Compound; Symmetry; Method; Cohesive energy including spin-orbit coupling [eV/atom]
BaMgGaSn2; I-4m2; ML-DFT (r2SCAN); 2.96